Machine-learning estimates, not calculations

With ML-predicted HSE06 hybrid DFT, we obtain for the W_Zr–F_O center in baddeleyite (zirconium dioxide) an association energy (positive if bound) for (F_O–W_Zr)²⁺ formed from F_O⁺ + W_Zr⁺ of -0.2 eV. Calculations on the Ni_i–Mo_Hf center in o-hafnia (space group Pca2_1) with estimated HSE06 hybrid DFT yield an association energy (positive if bound) for (Mo_Hf–Ni_i)³⁺ formed from Mo_Hf²⁺ + Ni_i⁺ of -0.08 eV. With ML-predicted HSE06 hybrid DFT, we obtain for the Si_N–Na_Ga center in wurtzite gallium(III) nitride (space group P6_3mc) an association energy (positive if bound) for (Na_Ga–Si_N)³⁻ formed from Na_Ga²⁻ + Si_N⁻ of -1.16 eV. Calculations on the Ge_W–Cl_Se center in 2H-tungsten diselenide (space group P6_3/mmc) with estimated HSE06 hybrid DFT (remark: shallow levels aren't counted) yield an acceptor ionization energy (0/−) of 0.25 eV. Calculations on the Sr_La–Mo_Al center in rhombohedral LAO with ML-predicted HSE06 hybrid DFT yield an association energy (positive if bound) for (Mo_Al–Sr_La)²⁻ formed from Mo_Al⁻ + Sr_La⁻ of -0.06 eV. With ML-r2SCAN meta-GGA, we obtain for tin interstitial migration in SiC (silicon carbide) (space group P6_3mc) (4H, net charge +4) a migration barrier of 3.15 eV. Calculations on Ag on Al's site next to Cd on Al's site in zinc-blende AlAs (space group F-43m) with ML-predicted HSE06 hybrid DFT yield an association energy (positive if bound) for neutral pair from neutral constituents of 0.48 eV. Calculations on interstitial Mn next to interstitial Na in alpha-Al2O3 (space group R-3c) with ML-estimated HSE06 hybrid DFT yield an association energy (positive if bound) for (Mn_i–Na_i)⁵⁺ formed from Mn_i⁴⁺ + Na_i⁺ of -1.17 eV. Calculations on the complex formed by the vanadium interstitial and a substitutional scandium atom in diamond cubic silicon with estimated HSE06 hybrid DFT yield an association energy (positive if bound) for neutral pair from neutral constituents of 1.76 eV. With ML-HSE06 hybrid DFT, we obtain for the H_i–Na_Si center in alpha-quartz silicon dioxide an association energy (positive if bound) for (Na_Si–H_i)⁺ formed from Na_Si⁰ + H_i⁺ of 2.29 eV. Calculations on the Si_Zn–F_O center in B4 zinc(II) oxide with estimated HSE06 hybrid DFT yield an association energy (positive if bound) for neutral pair from neutral constituents of -1.35 eV. Calculations on the Cu_i–Br_S center in 2H-molybdenum disulphide (space group P6_3/mmc) with surrogate HSE06 hybrid DFT yield an association energy (positive if bound) for (Br_S–Cu_i)⁰ formed from Br_S⁺ + Cu_i⁻ of 0.52 eV. Calculations on the Co_i–C_O center in cubic scandia (space group Ia-3) with surrogate HSE06 hybrid DFT yield an association energy (positive if bound) for EF at midgap of 1.27 eV. Calculations on C on Si's site next to Mg on Si's site in β-Si3N4 (space group P63/m) with ML-predicted HSE06 hybrid DFT (remark: shallow levels aren't counted) yield an acceptor ionization energy (0/−) of 0.94 eV. Calculations on the O_i–Co_i center in bixbyite indium(III) oxide (space group Ia-3) with estimated HSE06 hybrid DFT yield an association energy (positive if bound) for Fermi level at the host's own trapped hole's level of -1.03 eV. Calculations on the Li_i–V_As center in zinc-blende gallium(III) arsenide (space group F-43m) with ML-HSE06 hybrid DFT yield an association energy (positive if bound) for (V_As–Li_i)²⁻ formed from V_As⁻ + Li_i⁺ + 2 e⁻ of 0.98 eV.